Q: What does ML-r²SCAN give for Au3Al on amorphous ZrO2 (remark: a learned potential made the glass)?
A: The work of adhesion Wad for rigid separation is 1.52 J/m^2.

Q: What does ML-r²SCAN give for a film of crystalline Be3Os on ZrO2 (remark: a learned potential made the glass)?
A: The work of adhesion Wad for rigid separation is 3.55 J/m^2.